Wherever a method is named below, the value is a machine-learned estimate of what it would give, not a calculation or measurement. Some random noise has been added.

In ML-HSE06, the neutral binding energy (referenced to the two isolated neutral defects, positive if pairing is favoured) associated with the nearest-neighbour configuration of Fe at an interstitial site and substitutional Al on the B site in bulk hexagonal BN is 1.4 eV.
Estimated defect-pair binding energy (all species neutral, positive for attraction) for the nearest-neighbour configuration of Ag at an interstitial site and substitutional F in germanium (ML-HSE06): about 2.13 eV.
The short answer is that the ML-r2SCAN work of adhesion (energy per area to part the interface into relaxed surfaces, leaving the impurity where the energy is lower) for an overlayer of Ti(0001) on WC-ended ζ-Fe2N-type W2C(110) with 13.8 H atoms per square nanometre at the buried interface (remark: not checked against measurements) is 3.7 J/m2.
For Cu at an interstitial site in the interfacial region of amorphous La2O3/Si(001) (remark: an idealized interface; a learned potential made the glass), the ML-r2SCAN best-site segregation energy is about 0.1 eV.
With exchange and correlation described by ML-HSE06, the pairing energy (isolated neutral defects minus neutral pair, positive if bound) for the first-neighbour pair formed by substitutional B on the Si site and an interstitial vanadium atom in SiC (P63mc) is about 4.21 eV.
Modelling one Hf atom in place of a host Ge atom and a single W interstitial side by side in SiGe (F-43m) with ML-HSE06, one finds that the binding energy (energy released when two neutral defects form a neutral pair) is about 0.9 eV.
If you need the relaxed work of separation for Na(110) bonded to N-ended TaN(0001) (tungsten carbide structure) with 4.5 atoms/nm² of H in between (remark: this method has passed no lab check, and failed one on pairs that react), ML-r2SCAN+rVV10 gives 1.79 J/m2.
With ML-r2SCAN, the interface segregation energy (referenced to the dopant inside the semiconductor, negative if the best interface site attracts it) for an interstitial Sc atom at the plane of contact between amorphous Y0.8Al0.2O1.5 and Si(001) (remark: an idealized interface; a learned potential made the glass) is -3.3 eV.
With exchange and correlation described by ML-r2SCAN, the dopant segregation energy (best interface site relative to the semiconductor interior, negative if the interface is preferred) for interstitial Ag located at the Si(110)/V boundary (remark: an idealized interface) is -2.28 eV.
If you need the segregation energy (final minus initial energy as the dopant leaves the semiconductor interior for the best interface site) for Co (hcp) on Si(001) with Ga occupying one Si site at the interface (remark: an idealized interface), ML-r2SCAN gives -1.3 eV.
The ML-r2SCAN functional places the segregation energy (minimum dopant energy over interface sites minus its energy within the semiconductor) for an interface between Sc (hcp) and Si(001) containing substitutional Sn (remark: an idealized interface) at -0.9 eV.
